A fitted model's guesses for real and hypothetical materials.

| formula | space group | theory | speed of longitudinal sound waves [km/s] |
|---|---|---|---|
| Ni1 O1 Pt1 | Cmcm | ML-DFT (r2SCAN) | 4.2 |
| TiNiAs | P-62m | ML-DFT (r2SCAN) | 6.2 |